ML-r2SCAN+rVV10 predicts that amorphous W–O–N (27.6 at.% W, 51.4 at.% O and 21 at.% N) (remark: a learned potential made the glass) has a Young's modulus of 73 GPa.
ML-DFT (r2SCAN) gives v_Se⁰ in Bi₂Se (space group C2/m) (in the selenium-rich limit) a formation energy of 1.38 eV.
ML-DFT (r2SCAN) gives GdMoN₃ (space group C2/c) (temperature: 300) a mean lattice thermal conductivity with one isotope of each element at 300 K by the Boltzmann equation in r2SCAN of 4.8 W/(m K).
ML-DFT (r2SCAN) gives dilute-limit Eu incorporation in Cu (space group Fm3̄m) a heat of solution from its element of 1.66 eV.